Estimates from a network trained on simulations for real and hypothetical materials (not first-principles results)

We ran ML-DFT-r2SCAN on LiTa3Sb4TePIr5 in P-1 and found that its electron band mass is 0.63 m0.